In place of calculations or measurements, all entries below give a machine-learned model's estimate of what the named method would yield. Some random noise has been added.

Checked the ML-estimated DFT-HSE06 binding energy (positive if they attract) (between neutral defects) for the Ta_Si–Zr_Si center in diamond cubic silicon (No. 227) and got 2.09 eV.
Based on ML-estimated DFT-HSE06, the pair binding energy for neutral pair from neutral constituents (positive means attraction) for the ruthenium–oxygen complex (Ru_Zn–Oᵢ) in cubic zinc monosulfide is estimated at 3.1 eV.
The ML-estimated DFT-r2SCAN number for the relaxed work of separation (cost per unit area of detaching the film, with the impurity on the more favourable face) of the interface between W(110) and ZrC(110) (rock salt structure) containing 8.0e14 oxygen atoms per square centimetre (remark: not checked against measurements) is about 2.4 J m-2.
ML-estimated DFT-r2SCAN | the a-ScTaO4/SiGe(001) heterointerface hosting one scandium atom in an interstitial position (remark: an idealized interface; a learned potential made the glass) | solute segregation energy (energy with the dopant at its preferred interface site less that with it in the semiconductor) | -4.6 eV
For the Sb(0001)/LaOBr(001) (matlockite structure) interface with chlorine at a dose of 4.4e14 cm^-2 (remark: not checked against measurements), the relaxed work of separation at the ML-estimated DFT-r2SCAN level of theory is 0.0 J m-2.
For one carbon atom in place of a host Si atom at the plane of contact between BeAu and Si(001) (remark: an idealized interface), we find the ML-estimated DFT-r2SCAN best-site segregation energy (interface minus semiconductor interior) to be about -0.4 eV.
For an extra vanadium atom between lattice sites located at the Si(001)/HfSn boundary (remark: an idealized interface), the interfacial dopant segregation energy expected from ML-estimated DFT-r2SCAN is -2.79 eV.
Using ML-estimated DFT-r2SCAN, we find that the dopant segregation energy (positive if the dopant prefers the semiconductor interior to every interface site) for interstitial ruthenium sitting between the C49-TiSi2 (C49) film and the Ge(111) surface (remark: an idealized interface) is about -2.38 eV.
Using ML-estimated r2SCAN+rVV10, we find that the relaxed work of adhesion for Au(001) in contact with V-terminated VB2(0001) (aluminium diboride structure) across an interface containing 6.5e14 atoms/cm² of carbon (remark: this method has passed no lab check, and failed one on pairs that react) is 2.44 J m-2.
Turning to a pair made of a Sr vacancy and an Au atom occupying a Ti lattice site (VSr–AuTi) in tetragonal strontium titanate, the ML-estimated DFT-HSE06 binding energy of the complex (neutral defects, > 0 is attractive) amounts to -0.4 eV.
Entry for the interface between Sb(0001) and Sr-terminated SrMoO3(001) (cubic perovskite structure) containing an amount of carbon equivalent to 1.29 ML (remark: not checked against measurements): ML-estimated DFT-r2SCAN work of separation (relaxed separated slabs minus the joined interface, per unit area, with the impurity on its preferred side) = 0.3 J m-2.
The E_bind (energy released on pairing) for neutral defects that ML-estimated DFT-HSE06 assigns to the Ta_i–Ta_Si complex in zinc-blende Si0.5Ge0.5 (ordered arrangement of the alloy atoms) is about 1.2 eV.
What does ML-estimated r2SCAN+rVV10 give for the separation energy per unit area (after relaxation, impurity kept on the side that minimizes the energy) of the Ir(001)-on-NaF(001) (rock salt structure) interface carrying 1.2e15 atoms/cm² of sulfur (remark: this method failed a lab check: a work of adhesion's change between two substrates)? about 0.48 J m-2.
For the Os/SiGe(001) interface with a substitutional carbon atom (remark: an idealized interface), the ML-estimated DFT-r2SCAN solute segregation energy (energy with the dopant at its preferred interface site less that with it in the semiconductor) is -1.0 eV.
The ML-estimated DFT-HSE06 data give the pair binding energy (neutral defects, positive = bound) for a nearest-neighbor Ca_{Si}–Se_{C} pair in 3C-silicon carbide (#216) as 3.0 eV.
The ML-estimated DFT-r2SCAN data give the segregation energy for the ScGe (CrB type)/Si(001) heterointerface hosting interstitial platinum (remark: an idealized interface) as about -1.9 eV.
